Predictions of a model fitted to DFT for real and hypothetical materials (not simulated directly)

Rh6AuIn5 in Cmmm, No. 65 | ML-r²SCAN | formation energy: -0.45 eV/atom
glassy Ge0.31Te0.32Se0.37 | an ML model of a learned potential | density: 4.65 g/cm³
(10-1)-oriented Mg2MnAu8 surface in C2/m, No. 12 | ML-r²SCAN | work function: 4.53 eV
Ag3PS4 in P31m, No. 157 | ML-HSE06 | electronic permittivity: 5.93